Estimates, from a fitted model

# ML-estimated Debye temperature Θ_D [K]
C<sub>6</sub>Ir, 544
SnTe<sub>4</sub>Zr (space group Cmc2<sub>1</sub>, No. 36), 172
CoInYb, 223
Cd<sub>2</sub>HY<sub>4</sub>, 242
In<sub>3</sub>PtYb, 186
BPt<sub>3</sub>Yb<sub>2</sub>, 212
AgBaGdTe<sub>3</sub>, 173
CsSe<sub>2</sub>Sn<sub>2</sub> (space group I4/mmm, No. 139), 148
BiMnO<sub>4</sub>Tm, 327
Zn2BiSCl5, 189
Sn<sub>1.01</sub>Co<sub>0.495</sub>Ge<sub>0.0495</sub>Pd<sub>0.4455</sub>, 282
V3Ni, 484
LuNi<sub>0.6732</sub>Pd<sub>0.0068</sub>Si<sub>3.13</sub> (space group Cmmm, No. 65), 472
Cr2Ba1.37Sr0.63Cd2CoO2, 237
Sr0.9Tb0.1Ge3, 277
Ba3MnVO6, 314